Estimates for ideal, clean interfaces

[estimated r2SCAN+rVV10] hexagonal Pt2B(10-10)/tetragonal InGaP2(100) [zincblende (110)] (remark: this method failed a lab check: work of separation): work of separation = 1.92 J/m²
[estimated r2SCAN+rVV10] tetragonal ZrAl3(001)/cubic MgPd(111): work of separation = 3.25 J/m²
[estimated r2SCAN+rVV10] B2 TiTc(100)/trigonal TiSe2(0001): work of separation = 2.21 J/m²
[estimated r2SCAN+rVV10] Pm-3m TiIr3(100) on P63/mmc CuS(0001): work of separation = 3.36 J/m²
[estimated r2SCAN+rVV10] tetragonal CoPt(101)/C15 ZrW2(111): work of separation = 5.34 J/m²
[estimated r2SCAN+rVV10] monoclinic Cu2SiS3(010)/γ-Sr2GeSe4(100): work of separation = 0.79 J/m²
[estimated r2SCAN+rVV10] P4/nmm CuMnAs(100) on Fm-3m Pt(100): work of separation = 4 J/m²
[estimated r2SCAN+rVV10] NaTl-type LiGa(110)/orthorhombic LaYO3(100) (remark: this method failed a lab check: work of separation): work of separation = 1.24 J/m²
[estimated r2SCAN+rVV10] hexagonal MoTe2(0001)/half-Heusler LiZnN(110): work of separation = 0.42 J/m²
[estimated r2SCAN+rVV10] C15 YPt2(111)/bcc Nb(100): work of separation = 4.1 J/m²
[estimated r2SCAN+rVV10] antiperovskite Ti3InN(100)/tetragonal WSi2(001): work of separation = 3.46 J/m²
[estimated r2SCAN+rVV10] cubic DyH2(111)/cubic CdF2(111) (remark: this method failed a lab check: work of separation): work of separation = 2.16 J/m²